However they are worded, all statements below give machine-learned estimates of the named method's results, not calculations or measurements. Some random noise has been added.

According to surrogate r2SCAN, the interfacial dopant segregation energy for O at an interstitial site where Mo3Ga (relaxed from COD 4003990) meets Si(110) (remark: an idealized interface) equals -0.6 eV.
For the best-site segregation energy (interface minus semiconductor interior) for the B interstitial at the interface between Mo3Ge and SiGe(110) (remark: an idealized interface), the surrogate r2SCAN value is about -3.56 eV.
We consider the Cl_S substitutional defect and one Co atom in place of a host W atom in adjacent positions in the WS2 (P63/mmc) lattice, for which the surrogate HSE06 pair binding energy (energy of the isolated neutral defects minus that of the neutral pair) is 2.49 eV.
Checked the surrogate HSE06 pair binding energy (neutral charge states, negative if unbound) for the W-on-Si substitution as a nearest neighbour of Mg occupying one Si site in silicon and got 1.25 eV.
